BiAl7Te12(001) (space group C2/m), from the bulk band edges; ML-HSE06 hybrid DFT; IP: 5.4 eV
Sr2RuO4(111) (space group Pbam), from the bulk band edges; ML-r2SCAN meta-GGA; IP: 3.2 eV
Al3MnGaS7(11-20) (space group P63), from the bulk band edges; ML-r2SCAN meta-GGA; IP: 6.2 eV
BiGaV2O8(0001) (space group P-3m1), from the bulk band edges; ML-r2SCAN meta-GGA; IP: 6.6 eV
Ag2MgGeS4(110) (space group I-4), from the bulk band edges; ML-r2SCAN meta-GGA; IP: 6.4 eV
Sr4In6O13 (space group Iba2), (010) surface, from the bulk band edges; ML-HSE06 hybrid DFT; IP: 6.2 eV
C6H3O2NCl2(01-1) (space group P-1), from the bulk band edges; ML-r²SCAN+rVV10; IP: 5.9 eV
CaHg2Te3(110) (space group Cmc21), from the bulk band edges; ML-HSE06 hybrid DFT; IP: 5.6 eV